# Predictions of a model fitted to DFT for real and hypothetical materials (not first-principles results)

| crystal | space group | functional | estimated bandgap energy [eV] |
|---|---|---|---|
| Si2Te2SeO | C2 | ML-r2SCAN+rVV10 | 1.7 |